Surrogate-model predictions for known or invented materials (not first-principles results).

At the ML-r2SCAN level, Bi2 Gd3 O12 Y3 (C2/m) shows an electronic permittivity by r2SCAN of 4.69.
At the ML-HSE06 level, Ba1 Co1 O3 (P6₃/mmc) shows an electronic permittivity of 5.20.
According to ML-r2SCAN, F6 Hg1 K2 Mg1 (P2₁/c) has an electronic permittivity by r2SCAN of 2.29.
At the ML-r2SCAN level, La2 O4 Se1 Si1 (Pbcm) shows an electronic permittivity of 4.85.
At the ML-r2SCAN level, Ag1 In1 Li1 Se4 Tl1 (I4̄) shows an electronic permittivity by r2SCAN of 7.95.
At the ML-r²SCAN and r²SCAN+rVV10 level, As2 Mn1 Sr2 (Ibam) shows an electronic permittivity of 8.2.
At the ML-HSE06 level, Ce1 Ni2 O15 Ra1 Ta4 (P3̄1m) shows an electronic permittivity of 4.14.
At the ML-r2SCAN level, Bi2 O10 Sb2 W1 (C2/c) shows an electronic permittivity by r2SCAN of 5.57.
According to ML-r2SCAN, As2 Mg2 O7 (Fd3̄m) has an electronic permittivity of 3.82.
At the ML-HSE06 level, Ba8 Bi4 In1 O24 Y3 (Imma) shows an electronic permittivity of 4.19.
At the ML-r²SCAN and r²SCAN+rVV10 level, Au2 P2 Se6 Tl2 (C2/m) shows an electronic permittivity of 8.3.
At the ML-r2SCAN level, B1 F4 Na1 (Pnma) shows an electronic permittivity of 1.86.